Surrogate-model predictions

- zinc-blende GaAs, 1NN complex of an extra Cl atom between lattice sites with N occupying one As site: ML-predicted HSE06 Fermi-level-dependent binding energy at the valence band's top 0.79 eV
- rutile TiO2 (P42/mnm), F on O's site next to In on Ti's site: surrogate HSE06 (remark: shallow levels aren't counted) transition level below conduction band (+1/0) 3.08 eV
- c-Si, nearest-neighbour pair of Ag at a site normally held by Si and a single Te atom replacing Si: ML-estimated HSE06 defect-pair binding energy for Ag_Si(0) + Te_Si(+2) → Ag_Si–Te_Si(+2) 0.98 eV
- wurtzite AlN, single Ga atom replacing Al paired with substitutional As on the N site at nearest-neighbour distance: surrogate HSE06 binding energy (positive if they attract) (Fermi level at mid-gap) 0.14 eV